Estimated by a model fitted to DFT

Q: What does ML-DFT-HSE06 give for the B_Hf-Nb_Hf complex in monoclinic hafnium oxide (P21/c, #14) (remark: shallow levels aren't counted)?
A: The transition level above valence band (-2/-3) is 5.32 eV.

Q: What does surrogate DFT-HSE06 give for the H_i-Mn_i complex in sinoite (disilicon dinitride oxide) (remark: shallow levels aren't counted)?
A: The transition level above valence band (0/-1) is 5.31 eV.

Task: estimate the surrogate DFT-HSE06 result for S on O's site next to interstitial Fe in hexagonal La2O3 (P-3m1) (remark: shallow levels aren't counted).
Answer: transition level above valence band (+2/+1) 2.73 eV

Q: What does ML-estimated DFT-HSE06 give for Re on La's site next to Si on La's site in rhombohedral LaAlO3 (R-3c) (remark: shallow levels aren't counted)?
A: The transition level above valence band (+4/+3) is 1.63 eV.

Q: What does surrogate DFT-HSE06 give for the F_N-La_Ga complex in wurtzite gallium nitride (P63mc, #186) (remark: shallow levels aren't counted)?
A: The transition level above valence band (+2/0) is 2.5 eV.

Task: estimate the ML-estimated DFT-HSE06 result for the Al_Zr-Ta_Zr complex in monoclinic ordered Hf0.5Zr0.5O2 (Pc, #7) (alloy with ordered site occupancy) (remark: shallow levels aren't counted).
Answer: transition level above valence band (+1/0) 0.87 eV

Task: estimate the estimated DFT-HSE06 result for Ag on W's site next to Mg on W's site in 2H-WSe2 (P63/mmc) (remark: shallow levels aren't counted).
Answer: transition level above valence band (0/-1) 0.38 eV

Task: estimate the surrogate DFT-HSE06 result for the F_i-O_i complex in monoclinic zirconia (P21/c, #14) (remark: shallow levels aren't counted).
Answer: transition level above valence band (+1/-1) 1.48 eV

Q: What does ML-DFT-HSE06 give for the Sb_Mg-Be_i complex in cubic MgO (magnesium oxide) (Fm-3m, #225) (remark: shallow levels aren't counted)?
A: The transition level above valence band (+3/+1) is 4.22 eV.

Q: What does ML-predicted DFT-HSE06 give for the Fe_Ga-Te_O complex in beta-gallium oxide (remark: shallow levels aren't counted)?
A: The transition level above valence band (+5/+4) is 0.58 eV.

Task: estimate the ML-estimated DFT-HSE06 result for the Re_Si-Sn_Si complex in α-quartz silica (remark: shallow levels aren't counted).
Answer: transition level above valence band (-1/-2) 7.15 eV

Task: estimate the surrogate DFT-HSE06 result for the Va_Al-Be_i complex in wurtzite aluminum nitride (P63mc, #186) (remark: shallow levels aren't counted).
Answer: transition level above valence band (+1/0) 1.15 eV